Estimated by a model fitted to DFT

Formula, Theory, Remark, Result
tetragonal Cu₂CdGeTe₄(110) with a trigonal Hf₂N₂S(011̄1) overlayer, estimated r2SCAN+rVV10, -, separation work 0.71 J/m²
hexagonal Pt₂B(0001) with a monoclinic MoO₂(101̄) overlayer, estimated r2SCAN+rVV10, -, separation work 1.65 J/m²
cubic LiI(100) with a rhombohedral KLaTe₂(101̄4) overlayer, estimated r2SCAN+rVV10, -, separation work 0.28 J/m²
rhombohedral MoB₂(101̄4) with a cubic ZrRu(111) overlayer, estimated r2SCAN+rVV10, -, separation work 4.05 J/m²
Pnma Ca2GeO4(100) on P-3m1 Pr2O2S(0001), estimated r2SCAN+rVV10, -, separation work 0.93 J/m²
I4/mcm Ir3Si(110) on Fm-3m Co2MnSi(110), estimated r2SCAN+rVV10, -, separation work 4.7 J/m²
Y(0001) on TiO2(001) (brookite structure), estimated r2SCAN+rVV10, this method failed a lab check: a work of adhesion's change between two substrates, ideal work of separation (W_sep) 2.81 J/m²
tetragonal CaZnF₄(001) with a cubic HoTl(100) overlayer, estimated r2SCAN+rVV10, this method failed a lab check: work of separation, separation work 2.27 J/m²
rhombohedral CaSnF₆(011̄2) with a monoclinic HfZrO₄(102) [ferroelectric hafnia (210)] overlayer, estimated r2SCAN+rVV10, -, separation work 0.98 J/m²
hexagonal Hf(0001) with a cubic Cr(100) overlayer, estimated r2SCAN+rVV10, -, separation work 3.35 J/m²
Pm-3m HoRh(110) on Fm-3m Ag(100), estimated r2SCAN+rVV10, -, separation work 2.38 J/m²
Pm-3m Ti3InN(111) on P-6m2 MoP(10-11), estimated r2SCAN+rVV10, -, separation work 4.04 J/m²
orthorhombic MoO₃(100) with an orthorhombic ZrGeTe₄(010) overlayer, estimated r2SCAN+rVV10, -, separation work 0.25 J/m²
hexagonal CaAgAs(101̄0) with a hexagonal CaAgP(101̄0) overlayer, estimated r2SCAN+rVV10, -, separation work 2.51 J/m²
rhombohedral RbSmO₂(0001) with a hexagonal Zn(101̄0) overlayer, estimated r2SCAN+rVV10, this method failed a lab check: work of separation, separation work 0.39 J/m²
Pm-3n Nb3Au(110) on Imm2 Cu2GeTe3(010), estimated r2SCAN+rVV10, -, separation work 2.77 J/m²
tetragonal In(101) with an orthorhombic HfSi(001) overlayer, estimated r2SCAN+rVV10, -, separation work 1.7 J/m²
orthorhombic ZrPtGe(001) with a cubic BaMoO₃(100) overlayer, estimated r2SCAN+rVV10, -, separation work 1.97 J/m²
tetragonal CuAu(110) with a monoclinic NbAs₂(101̄) overlayer, estimated r2SCAN+rVV10, -, separation work 1.82 J/m²
rhombohedral CaPtF₆(011̄2) with a tetragonal HfO₂(100) overlayer, estimated r2SCAN+rVV10, -, separation work 0.77 J/m²
trigonal SiTe₂(0001) with a TaN(101̄1) [P6̄m2] overlayer, estimated r2SCAN+rVV10, -, separation work 2.8 J/m²
orthorhombic Ni₃B(011) with a tetragonal FePt(001) overlayer, estimated r2SCAN+rVV10, -, separation work 4.33 J/m²
trigonal GeO₂(101̄0) with an orthorhombic ZrSi(001) overlayer, estimated r2SCAN+rVV10, this method failed a lab check: work of separation, separation work 2.89 J/m²
hexagonal SrAgP(101̄2) with a cubic KCl(100) overlayer, estimated r2SCAN+rVV10, -, separation work 0.46 J/m²
tetragonal TiH₂(101) with a tetragonal Y₂BiO₂(103) overlayer, estimated r2SCAN+rVV10, -, separation work 1.24 J/m²
hexagonal Sc₅Si₃(101̄0) with a cubic Mo₃Ge(110) overlayer, estimated r2SCAN+rVV10, -, separation work 4.2 J/m²
cubic ThRh₃(111) with a tetragonal Mo₂N(101) overlayer, estimated r2SCAN+rVV10, -, separation work 4.23 J/m²
monoclinic NbAs₂(001) with a tetragonal Hf₅Te₄(110) overlayer, estimated r2SCAN+rVV10, -, separation work 1.66 J/m²
hexagonal MoN(101̄0) with a cubic Ni₃Ge(100) overlayer, estimated r2SCAN+rVV10, -, separation work 4.34 J/m²
cubic NdHg(100) with a tetragonal Nb₅Te₄(110) overlayer, estimated r2SCAN+rVV10, -, separation work 1.8 J/m²
monoclinic Y₂S₃(101̄) with a cubic ScSe(100) overlayer, estimated r2SCAN+rVV10, this method failed a lab check: work of separation, separation work 0.73 J/m²
Pm-3n V3Si(110) on R-3m RbHoS2(10-11), estimated r2SCAN+rVV10, this method failed a lab check: work of separation, separation work 1.8 J/m²